According to ML-r2SCAN, the crystalline antimony–a-ZrO$_{2}$ interface, with 7 interfacial O atoms per nm² (remark: a learned potential made the glass) has a W$_{sep}$ (unrelaxed) of 2.38 J/m^2.
According to ML-r2SCAN, crystalline NbTiN2 on amorphous SiO2 (remark: a learned potential made the glass) has a W$_{sep}$ (unrelaxed) of 0.79 J/m^2.
According to ML-r2SCAN, the Ag$_{3}$Y–a-ZrO$_{2}$ interface, with 2 interfacial O atoms per nm² (remark: a learned potential made the glass) has a W$_{sep}$ (unrelaxed) of 3.36 J/m^2.
According to ML-r2SCAN, the SbW–a-SiO$_{2}$ interface (remark: a learned potential made the glass) has a W$_{sep}$ (unrelaxed) of 0.04 J/m^2.
According to ML-r2SCAN, the crystalline W$_{3}$ZrN$_{4}$–a-HfO$_{2}$ interface (remark: a learned potential made the glass) has a W$_{sep}$ (unrelaxed) of 1.50 J/m^2.
At the ML-r2SCAN level, the GaTi–a-HfO$_{2}$ interface (remark: a learned potential made the glass) shows a W$_{sep}$ (unrelaxed) of 2.26 J/m^2.
At the ML-r2SCAN level, the crystalline Ru$_{3}$Ti–a-Al$_{2}$O$_{3}$ interface (remark: a learned potential made the glass) shows a W$_{sep}$ (unrelaxed) of 2.64 J/m^2.
At the ML-r2SCAN level, largely disordered AuLa on amorphous SiO2 (remark: a learned potential made the glass) shows a W$_{sep}$ (unrelaxed) of 2.63 J/m^2.